Approximate values: calculated results with some random noise added.

In the approximate r²SCAN (VASP, relaxed) description of sample 1 of the contact of amorphous Ti₀.₅₀Si₀.₅₀ on silicon with Si replaced by Sb at plane 2, site 1 (4 Si neighbours), the segregation energy ΔE_seg vs. bulk is about -0.69 eV.
The approximate HSE06 with spin–orbit coupling prediction for the segregation energy ΔE_seg vs. bulk of the B_Si point defect in layer 1 of Si₀.₅Ge₀.₅/a-Ti₀.₅₀(Si,Ge)0.50 interface sample 18 (site 1, coordination environment: 1 Ti, 1 Ge, 3 Si) is about -0.9 eV.
If approximate r²SCAN (VASP, relaxed) is used for an amorphous Ti₀.₅₀Si₀.₅₀ contact on Si (sample 2) with C at void site 3 of the film, next to 1 Ti and 4 Si atoms, the resulting segregation energy ΔE_seg vs. bulk is about -0.32 eV.
The approximate r²SCAN (VASP, relaxed) data give the segregation energy ΔE_seg vs. bulk for Si₀.₅Ge₀.₅ contacted by amorphous Ti₀.₅₀(Si,Ge)0.50 (wide sample 6) with the Si atom at site 1 of plane 4 (first neighbours: 1 Ge, 3 Si) replaced by Sb as about -0.67 eV.
With the approximate HSE06 with spin–orbit coupling functional, the segregation energy ΔE_seg vs. bulk for Si₀.₅Ge₀.₅ contacted by amorphous Ti₀.₅₀(Si,Ge)0.50 (wide sample 3) with the Si atom at site 2 of plane 4 (first neighbours: 1 Ge, 3 Si) replaced by P works out to -0.8 eV.
For sample 26 of the contact of amorphous Ti₀.₅₀Si₀.₅₀ on silicon with Si replaced by B at plane 5, site 1 (4 Si neighbours), approximate HSE06 with spin–orbit coupling gives the segregation energy ΔE_seg vs. bulk as about -0.9 eV.
The approximate r²SCAN (Ansatz, unrelaxed) number for the segregation energy ΔE_seg vs. bulk of substitutional C on Si site 12 (8 Ti and 1 Si neighbors) in the film of the amorphous Ti₀.₅₀Si₀.₅₀/Si contact (sample 18) is about 0.01 eV.
Within approximate r²SCAN (VASP, unrelaxed), the segregation energy ΔE_seg vs. bulk for the S-for-Si substitution in layer 1 of wide a-Ti₀.₅₀Si₀.₅₀/Si interface sample 1 (site 6, NN: 4 Ti + 3 Si) comes to about -0.71 eV.
Note that the approximate r²SCAN (Ansatz, on VASP's structure, k points: 6) segregation energy ΔE_seg vs. bulk for sample 3 of the contact of amorphous Co₀.₅₀Si₀.₅₀ on silicon with Si replaced by B at plane 4, site 1 (4 Si neighbours) is -0.41 eV.
System: Sb substituting for Ge in the amorphous Ti₀.₅₀(Si,Ge)0.50 contact film on Si₀.₅Ge₀.₅ (site 4 with 1 Ti, 3 Ge and 1 Si neighbors, wide sample 8); functional: approximate r²SCAN (VASP, relaxed, spin orbit: False); segregation energy ΔE_seg vs. bulk: about -1.84 eV.
For Ga for Ge in plane 2 (site 3, with 2 Ge and 2 Si as neighbours) at a contact of amorphous Ti0.33(Si,Ge)0.67 on Si0.5Ge0.5, sample 2, the segregation energy ΔE_seg vs. bulk expected from approximate HSE06 with spin–orbit coupling is -0.5 eV.
Q: What is the approximate HSE06 with spin–orbit coupling segregation energy ΔE_seg vs. bulk for the Ga-doped a-Ti₀.₃₃(Si,Ge)0.67/Si₀.₅Ge₀.₅ contact (sample 4, dopant on Ge site 4 in plane 3, next to 1 Ti, 1 Ge and 3 Si)? A: -0.6 eV.
Modelling Sb for Si in plane 5 (site 1, with 2 Ge and 2 Si as neighbours) at a contact of amorphous Ti0.50(Si,Ge)0.50 on Si0.5Ge0.5, sample 2 with approximate r²SCAN (VASP, relaxed, spin orbit: False), one finds that the segregation energy ΔE_seg vs. bulk is about -0.35 eV.
Method: approximate HSE06 with spin–orbit coupling; property: segregation energy ΔE_seg vs. bulk; structure: the As-doped a-Ti₀.₅₀Si₀.₅₀/Si contact (wide-cell sample 5, dopant on Si site 1 in plane 4, with 4 Si neighbors); value: -0.5 eV.
If you need the segregation energy ΔE_seg vs. bulk for sample 17 of Si₀.₅Ge₀.₅ contacted by amorphous Ti₀.₅₀(Si,Ge)0.50 with the Si atom at site 1 of plane 3 (adjacent to 3 Ge and 1 Si) replaced by C, approximate HSE06 with spin–orbit coupling gives about -0.11 eV.
Entry for the a-Ti₀.₅₀(Si,Ge)0.50/Si₀.₅Ge₀.₅ interface with As replacing Ge at site 3 of the amorphous film (1 Ti and 3 Ge neighbours, sample 11): approximate r²SCAN (VASP, unrelaxed, k points: 4) segregation energy ΔE_seg vs. bulk = about -1.11 eV.
Entry for sample 1 of the contact of amorphous Ti₀.₅₀Si₀.₅₀ on silicon with Si replaced by Ga at plane 5, site 1 (4 Si neighbours): approximate r²SCAN (VASP, relaxed) segregation energy ΔE_seg vs. bulk = -0.79 eV.
